MnCd sample notes — ML-estimated volume per atom should be 19.44 Å³.